Surrogate-model predictions

ML-estimated hybrid DFT (HSE06) predicts that the Ag_{Y}-Fe_{i} complex in cubic Y2O3 has a pairing energy for EF at midgap (positive = bound) of 1.33 eV.

ML-hybrid DFT (HSE06) gives a vacancy of W next to interstitial S in 2H-WS2 [P63/mmc] a pairing energy for neutral defects (positive = bound) of 1.67 eV.

ML-hybrid DFT (HSE06) predicts that the Li_{In}-Na_{In} complex in bixbyite In2O3 has a pairing energy for EF at the CBM (positive = bound) of -1.43 eV.

surrogate hybrid DFT (HSE06) gives the In_{Zr}-Y_{Zr} complex in monoclinic HfZrO4 [Pc] (an ordered alloy) a pairing energy for In_{Zr}^{0} + Y_{Zr}^{0} -> (In_{Zr}–Y_{Zr})^{0} (positive = bound) of 0.79 eV.

ML-hybrid DFT (HSE06) gives F on O's site next to interstitial Cu in alpha-Al2O3 [R-3c] a pairing energy for F_{O}^{+} + Cu_{i}^{3+} -> (F_{O}–Cu_{i})^{4+} (positive = bound) of -1.16 eV.

ML-estimated hybrid DFT (HSE06) predicts that the K_{Zr}-Na_{Si} complex in tetragonal ZrSiO4 [I41/amd] has a pairing energy for K_{Zr}^{-} + Na_{Si}^{0} -> (K_{Zr}–Na_{Si})^{-} (positive = bound) of 2.07 eV.

ML-hybrid DFT (HSE06) gives the As_{B}-S_{As} complex in c-BAs a pairing energy for EF at the CBM (positive = bound) of 1.58 eV.

surrogate hybrid DFT (HSE06) gives the Cu_{Ga}-Y_{Ga} complex in monoclinic Ga2O3 a pairing energy for neutral defects (positive = bound) of 0.17 eV.

ML-predicted hybrid DFT (HSE06) predicts that the Br_{Si}-Si_{i} complex in diamond cubic Si [Fd-3m] has a pairing energy for EF at the VBM (positive = bound) of 0.9 eV.

ML-estimated hybrid DFT (HSE06) predicts that the Ga_{O}-Ga_{Zn} complex in wurtzite ZnO has a pairing energy for EF at the VBM (positive = bound) of -1.24 eV.

estimated hybrid DFT (HSE06) gives F on O's site next to interstitial Fe in α-quartz SiO2 [P3221] a pairing energy for F_{O}^{-} + Fe_{i}^{0} -> (F_{O}–Fe_{i})^{-} (positive = bound) of 0.77 eV.

ML-hybrid DFT (HSE06) predicts that the Fe_{Ga}-Sn_{Ga} complex in zinc blende GaAs [F-43m] has a pairing energy for EF at midgap (positive = bound) of 0.32 eV.

ML-estimated hybrid DFT (HSE06) gives the Ni_{i}-Ni_{i} complex in wurtzite GaN [P63mc] a pairing energy for EF at the VBM (positive = bound) of -1.88 eV.

ML-predicted hybrid DFT (HSE06) gives the Sn_{Cu}-Ni_{i} complex in cuprite Cu2O a pairing energy for Sn_{Cu}^{0} + Ni_{i}^{0} -> (Sn_{Cu}–Ni_{i})^{0} (positive = bound) of 0.36 eV.

ML-hybrid DFT (HSE06) gives the C_{O}-Ni_{i} complex in tetragonal GeO2 a pairing energy for EF at the VBM (positive = bound) of -3.11 eV.

ML-estimated hybrid DFT (HSE06) gives the Be_{i}-N_{i} complex in diamond (C) a pairing energy for Be_{i}^{+} + N_{i}^{-} -> (Be_{i}–N_{i})^{0} (positive = bound) of 3.96 eV.

estimated hybrid DFT (HSE06) gives the Be_{C}-Cl_{C} complex in 4H-SiC a pairing energy for Be_{C}^{2-} + Cl_{C}^{3+} -> (Be_{C}–Cl_{C})^{+} (positive = bound) of 2.94 eV.

ML-predicted hybrid DFT (HSE06) gives the Lu_{Hf}-F_{i} complex in orthorhombic HfO2 [Pca21] a pairing energy for Lu_{Hf}^{-} + F_{i}^{+} -> (Lu_{Hf}–F_{i})^{0} (positive = bound) of 0.74 eV.

estimated hybrid DFT (HSE06) predicts that the Be_{Ge}-C_{Ge} complex in Ge-I has a pairing energy for Be_{Ge}^{2-} + C_{Ge}^{0} -> (Be_{Ge}–C_{Ge})^{2-} (positive = bound) of 0.05 eV.

surrogate hybrid DFT (HSE06) gives the B_{Sr}-Si_{Ti} complex in antiferrodistortive SrTiO3 a pairing energy for B_{Sr}^{2+} + Si_{Ti}^{0} -> (B_{Sr}–Si_{Ti})^{2+} (positive = bound) of 0.19 eV.

surrogate hybrid DFT (HSE06) gives the Sc_{B}-Na_{i} complex in h-BN [P63/mmc] a pairing energy for Sc_{B}^{0} + Na_{i}^{+} -> (Sc_{B}–Na_{i})^{+} (positive = bound) of 0.88 eV.

estimated hybrid DFT (HSE06) gives the F_{P}-V_{In} complex in cubic InP [F-43m] a pairing energy for EF at midgap (positive = bound) of 2.6 eV.

ML-estimated hybrid DFT (HSE06) gives the I_{O}-V_{O} complex in cubic MgO [Fm-3m] a pairing energy for EF at the VBM (positive = bound) of -0.48 eV.

ML-hybrid DFT (HSE06) predicts that the Zn_{La}-F_{i} complex in rhombohedral LaAlO3 has a pairing energy for Zn_{La}^{+} + F_{i}^{+} -> (Zn_{La}–F_{i})^{2+} (positive = bound) of 0.89 eV.